Estimated by a model fitted to DFT

{"compound": "SiC", "space_group": "P63mc", "system": "Si-site W with an adjacent Si vacancy in charge state -1, 4H", "method": "surrogate r2SCAN", "migration energy [eV]": 3.92}